Surrogate-model predictions

Crystal, Method, Remark, Ideal work of separation [J m⁻²]
Ru(10-10)/Fe3Al2Si4(001) stack, surrogate r²SCAN+rVV10, -, 5.1
P-31c Ti6O(0001) on R-3m Bi2GeTe4(0001), surrogate r²SCAN+rVV10, this method failed a lab check: work of separation, 1.9
R-3m PtCoO2(11-20) on I-42m Zr3GeO8(103), surrogate r²SCAN+rVV10, this method failed a lab check: work of separation, 2
Sn(100) in contact with rock salt-structured KBr(001), surrogate r²SCAN+rVV10, this method failed a lab check: a work of adhesion's change between two substrates, 0.3
Bi(0001)/trigonal La2O3(0001) stack, surrogate r²SCAN+rVV10, this method failed a lab check: work of separation, 0.3
I41/amd HfSiO4(100) on I41/amd YPO4(100), surrogate r²SCAN+rVV10, -, 2.2
Nb3B2(100)/hexagonal NbN(10-10) stack, surrogate r²SCAN+rVV10, -, 3.4
C2/m NbAs2(10-1) on Cmcm SrSn(010), surrogate r²SCAN+rVV10, -, 1.2
La10Si8O3(10-10)/Zr9S2(101) stack, surrogate r²SCAN+rVV10, -, 2.7
GaP(111)B/BaF2(111) stack, surrogate r²SCAN+rVV10, -, 0.5
P63/mmc BN(0001) on Fm-3m CdF2(110), surrogate r²SCAN+rVV10, -, 0.3
cubic GeTe(100)/InOF(101) stack, surrogate r²SCAN+rVV10, -, 0.6
GdSb(100)/Pd4S(001) stack, surrogate r²SCAN+rVV10, -, 2.9
P4/nmm TmOI(001) on Pmn21 Cu2CdSiS4(010), surrogate r²SCAN+rVV10, -, 0.2
cubic C(111)/InGaO3(0001) stack, surrogate r²SCAN+rVV10, -, 2.6
Zr2Si(001)/B13C2(0001) stack, surrogate r²SCAN+rVV10, -, 4.3
MgAu(110)/Mo5Si3(100) stack, surrogate r²SCAN+rVV10, -, 2.7
hexagonal Co(0001)/RbLuS2(10-11) stack, surrogate r²SCAN+rVV10, this method failed a lab check: work of separation, 0.9
R-3m Ti8C5(01-12) on Pm-3m NdCd(100), surrogate r²SCAN+rVV10, -, 2.2
Pb(001) in contact with δ-MoN-structured MoN(10−11), surrogate r²SCAN+rVV10, "this method has passed no lab check, and failed one on pairs that react", 1.6
ThN(100)/Bi2Ru2O7(100) stack, surrogate r²SCAN+rVV10, -, 4.8
Nb3Au(100)/Lu2WO6(101) stack, surrogate r²SCAN+rVV10, this method failed a lab check: work of separation, 2.5
Gd2BiO2(103)/TiB(001) stack, surrogate r²SCAN+rVV10, -, 2.8
Nb2GaC(10-10)/Mo(110) stack, surrogate r²SCAN+rVV10, -, 2.9